Estimates, from a fitted model

Columns: ML-estimated band gap [eV]; ML-estimated thermal conductivity κ [W/(cm K)]; ML-estimated hardness [GPa]
Te₀.₉O₀.₁Mo₂Se₃: 1.36, 0.12, 3.22
RuS1.862Se0.098: 1.35, 0.15, 17.4
Zn0.95Hg0.05S: 3.22, 0.061, 2.03
IrTaAlO₄: 2.15, 0.035, 13.5
Rb2Y2Sb2S9: 2.12, 0.010, 1.61
FeTl5Zn2N12O24: 2.43, 0.013, 1.60
KSr3Zr2Ag5S10: 2.00, 0.0059, 2.08
Ba₄S₃O: 3.45, 0.020, 2.38
AgIn₂PSe₂: 1.16, 0.013, 2.11
Cd₀.₉₆Ag₀.₀₄Te (F4̄3m): 1.47, 0.027, 0.71
LaBiS₃: 0.97, 0.0070, 1.62
LiGe₂P₃: 1.76, 0.18, 7.7
ordered Rb₀.₅Cs₀.₅AsS₄: 2.51, 0.009, 0.94
LaYTe₃: 0.78, 0.010, 1.82
CoO₀.₉₄F₀.₀₆: 3.12, 0.09, 6.2
Cs₂Na₀.₈K₀.₂AlCl₆ (Fm3̄m): 7.04, 0.0063, 1.07
TaIrGe₀.₈₅As₀.₁₅: 1.40, 0.065, 9.1
Hg₃NO₄Br: 2.91, 0.009, 0.97
Tb₄AlYS₉: 2.54, 0.011, 4.16
K₃Zr₄Cd₃CoF₂₇: 4.60, 0.012, 2.45
Cd₀.₀₁₉₅Ag₀.₆₃₀₅Bi₀.₄₅I₂: 1.65, 0.0026, 0.68
Bi₁.₁Sb₀.₉Te₁.₃₆Se₁.₆₄: 0.22, 0.0076, 0.73
Ca₂NdNbO₆: 3.94, 0.019, 7.2
SrBiSe2F (P4/nmm): 0.79, 0.012, 1.32